{"formula": "orthorhombic PdYSi", "sg": "Cmcm", "xc": "ML-r2SCAN", "reflectance (dip in reflectance) [%]": 39}
{"formula": "orthorhombic Ir2Zn2CoCa2B4", "sg": "Fmmm", "xc": "ML-r2SCAN", "daylight through a 10 nm film [%]": 32}
{"formula": "rhombohedral AgInNa2Br6", "sg": "R3", "xc": "ML-r2SCAN + SOC", "valence spin splitting [meV]": 18.4}
{"formula": "monoclinic SmCaSr2O4", "sg": "P2/m", "xc": "ML-r2SCAN", "interband ε2 (1.5 eV)": 0.47}
{"formula": "monoclinic NiMgP2O7 (010)", "sg": "P2_1/c", "xc": "ML-r2SCAN+U", "filled surface states above valence top [eV]": 0.38}
{"formula": "monoclinic SnAs2N4", "sg": "P2_1/c", "xc": "ML-HSE06", "estimated least direct gap [eV]": 2.8}
{"formula": "orthorhombic BiLi4Cs2Sb", "sg": "Pmm2", "xc": "ML-r2SCAN+rVV10", "estimated least direct gap with spin-orbit coupling [eV]": 0.8}
{"formula": "orthorhombic AgIrMg3", "sg": "Cmcm", "xc": "ML-r2SCAN", "reflectance (633 nm) [%]": 62}
{"formula": "ThZr3O8", "sg": "P-1", "case": "at 300 K", "xc": "ML-r2SCAN", "lattice thermal conductivity in 100 nm grains [W/(m K)]": 3.6}
{"formula": "rhombohedral Cs4Ge2O19B8H2", "sg": "R-3m", "xc": "ML-r2SCAN + SOC", "valence spin splitting coefficient α [eV Å]": 0.000}
{"formula": "hexagonal Zn3CuTa2", "sg": "P6_3/mmc", "xc": "ML-r2SCAN", "states at the Fermi level [per eV per atom]": 0.56}
{"formula": "amorphous Bi66Ag8Se26 (at.%)", "xc": "ML-r2SCAN+rVV10", "remark": "a learned potential made the glass", "mean coordination": 4}